Surrogate-model predictions

ML-estimated r2SCAN+rVV10 predicts that a film of Ti<sub>3</sub>InN (110) on Co<sub>2</sub>FeAl (100) has a W<sub>sep</sub> of 4.57 J m⁻².
ML-estimated r2SCAN+rVV10 gives a film of cubic La (111) on Mg<sub>2</sub>Sn (110) (remark: this method failed a lab check: work of separation) a W<sub>sep</sub> of 1.64 J m⁻².
ML-estimated r2SCAN+rVV10 predicts that a film of Pd (100) on Mo (100) has a W<sub>sep</sub> of 4.87 J m⁻².
ML-estimated r2SCAN+rVV10 predicts that a film of WC (10-11) on RuB<sub>2</sub> (110) has a W<sub>sep</sub> of 4.9 J m⁻².
ML-estimated r2SCAN+rVV10 gives a film of Zn (0001) on BaPd (010) a W<sub>sep</sub> of 1.25 J m⁻².
ML-estimated r2SCAN+rVV10 predicts that a film of Ag (100) on Na<sub>3</sub>As (10-10) (remark: this method failed a lab check: work of separation) has a W<sub>sep</sub> of 0.76 J m⁻².
ML-estimated r2SCAN+rVV10 gives a film of Zr<sub>2</sub>Si (101) on ThGe (100) a W<sub>sep</sub> of 2.32 J m⁻².
ML-estimated r2SCAN+rVV10 predicts that a film of V<sub>2</sub>C (110) on CrSBr (001) (remark: this method failed a lab check: work of separation) has a W<sub>sep</sub> of 0.85 J m⁻².
ML-estimated r2SCAN+rVV10 gives a film of MgGeAs<sub>2</sub> (100) on AgLaOS (001) a W<sub>sep</sub> of 1.52 J m⁻².
ML-estimated r2SCAN+rVV10 gives a film of TlF<sub>3</sub> (101) on SiO<sub>2</sub> (100) (P4<sub>1</sub>2<sub>1</sub>2) a W<sub>sep</sub> of 2.28 J m⁻².
ML-estimated r2SCAN+rVV10 gives a film of Mo<sub>5</sub>Si<sub>3</sub> (110) on LaMg (110) a W<sub>sep</sub> of 2.65 J m⁻².
ML-estimated r2SCAN+rVV10 predicts that a film of Ac (111) on TaS<sub>2</sub> (0001) has a W<sub>sep</sub> of 2.49 J m⁻².
ML-estimated r2SCAN+rVV10 predicts that a film of Y<sub>3</sub>Ge<sub>5</sub> (010) on Fe (110) has a W<sub>sep</sub> of 2.91 J m⁻².
ML-estimated r2SCAN+rVV10 predicts that a film of In (101) on VTc (111) has a W<sub>sep</sub> of 3.2 J m⁻².
ML-estimated r2SCAN+rVV10 predicts that Pbam Y4C5(010) on I4/mmm Pt2Si(100) has a W<sub>sep</sub> of 2.96 J m⁻².
ML-estimated r2SCAN+rVV10 gives a film of SrNb<sub>4</sub>O<sub>6</sub> (001) on Ni<sub>2</sub>In<sub>3</sub> (01-11) a W<sub>sep</sub> of 1.08 J m⁻².